Surrogate-model predictions

Calculations on the F_O-Cu_i complex in α-Al2O3 with surrogate HSE06 yield a stabilization energy of the pair in F_O(-1) + Cu_i(-1) → F_O–Cu_i(-2) of 1.68 eV.